ZnAc3O (Cmcm, no. 63) / ML-DFT (r2SCAN) / C_abs/V of a small sphere in water (700–1350 nm) 4.9 μm²/μm³
Ir2NiPd (I-4m2, no. 119) / ML-DFT (r2SCAN) / C_abs/V of a small sphere in water (700–1350 nm) 1.9 μm²/μm³
AuPd6Ca2As (R-3m, no. 166) / ML-DFT (r2SCAN) / C_abs/V of a small sphere in water (700–1350 nm) 6.0 μm²/μm³
La2ScCu3Ge4Pd8 (Cmce, no. 64) / ML-DFT (r2SCAN) / C_abs/V of a small sphere in water (700–1350 nm) 5.8 μm²/μm³
AuFe2N (P4/mmm, no. 123) / ML-r2SCAN+rVV10 / C_abs/V of a small sphere in water (700–1350 nm) 5.4 μm²/μm³
Tl2Pt9La (P4/mmm, no. 123) / ML-DFT (r2SCAN) / C_abs/V of a small sphere in water (700–1350 nm) 3.8 μm²/μm³
W2Fe4VMn2Gd (P-3m1, no. 164) / ML-DFT (r2SCAN) / C_abs/V of a small sphere in water (700–1350 nm) 3.8 μm²/μm³
PtCo5 (Cmmm, no. 65) / ML-DFT (r2SCAN) / C_abs/V of a small sphere in water (700–1350 nm) 3.6 μm²/μm³